1. MnV3Cr4In3SbF24 [P312]: ML-r2SCAN+U conduction-band effective mass along c 7 m₀
2. Sn2ScInI6 [R-3, #148]: ML-r2SCAN+rVV10 conduction-band effective mass along c 1.5 m₀
3. Ba2Ca2P2AtI [P63mc, #186]: ML-r2SCAN+rVV10 conduction-band effective mass along c 0.8 m₀
4. Zn2GeTe3S [Ama2, #40]: ML-r2SCAN+rVV10 conduction-band effective mass along c 0.3 m₀
5. Li3Tl(NO3)4 [R32, #155]: ML-r²SCAN conduction-band effective mass along c 8 m₀
6. LiAcBiH [P3m1, #156]: ML-r²SCAN conduction-band effective mass along c 0.6 m₀
7. Mn3AsH12O12 [P1, #1]: ML-r2SCAN+rVV10 conduction-band effective mass along c 0.7 m₀
8. Hg2GeTe4 [Fddd, #70]: ML-r²SCAN conduction-band effective mass along c 0.22 m₀
9. ordered LiIn0.5Al0.5S2 [I-4, #82]: ML-r²SCAN conduction-band effective mass along c 0.4 m₀
10. Li3Bi3TiS8 [R-3m, #166]: ML-r²SCAN conduction-band effective mass along c 9 m₀
11. Ga2I3 [P21/c, #14]: ML-r2SCAN+rVV10 conduction-band effective mass along c 1.3 m₀
12. BaTlSe2 [Pnnm, #58]: ML-r²SCAN conduction-band effective mass along c 0.4 m₀
13. NaTlTcCl6 [P-31c, #163]: ML-r2SCAN+rVV10 conduction-band effective mass along c 8 m₀
14. BaSrMgO3 [Cmcm, #63]: ML-r²SCAN conduction-band effective mass along c 0.7 m₀
15. La2H4Se [R-3m]: ML-r²SCAN conduction-band effective mass along c 1.2 m₀
16. Na3Zr2Nb3O13 [P31m, #157]: ML-r²SCAN conduction-band effective mass along c 3 m₀
17. ordered Cs0.5K1.5CeF6 [P321, #150]: ML-r²SCAN conduction-band effective mass along c 38 m₀
18. CaUF6 [R-3, #148]: ML-r2SCAN+U conduction-band effective mass along c 29 m₀
19. Ra2BeAs2 [Ibam, #72]: ML-r2SCAN+rVV10 conduction-band effective mass along c 0.3 m₀
20. ErBiW2O9 [Pnma, #62]: ML-r²SCAN conduction-band effective mass along c 2.2 m₀
21. K2ReBr5 [Pnma, #62]: ML-r2SCAN+U conduction-band effective mass along c 13 m₀
22. Cs2YBr5 [I4mm, #107]: ML-r2SCAN+rVV10 conduction-band effective mass along c 1.8 m₀
23. KScF6 [R-3m, #166]: ML-r²SCAN conduction-band effective mass along c 11 m₀
24. NiZrCl6 [P-31m, #162]: ML-r2SCAN+U+rVV10 conduction-band effective mass along c 20 m₀
25. Ba3In2WO9 [Immm, #71]: ML-r²SCAN conduction-band effective mass along c 5 m₀
26. GaPO3 [R3m, #160]: ML-r²SCAN conduction-band effective mass along c 0.7 m₀
27. Cs3Ta3In2F23 [Pmma]: ML-r²SCAN conduction-band effective mass along c 8 m₀
28. RbCd2ScF8 [Cmmm, #65]: ML-r²SCAN conduction-band effective mass along c 0.6 m₀
29. LaSbMn2O6 [P6322]: ML-r2SCAN+U conduction-band effective mass along c 0.5 m₀
30. H2BPO5 [P21/c, #14]: ML-r2SCAN+rVV10 conduction-band effective mass along c 0.5 m₀
31. Tl4InBr4Cl [I4/m, #87]: ML-r2SCAN+rVV10 conduction-band effective mass along c 0.26 m₀
32. Rb10BaCr2Se6S3 [Cccm, #66]: ML-r2SCAN+rVV10 conduction-band effective mass along c 5 m₀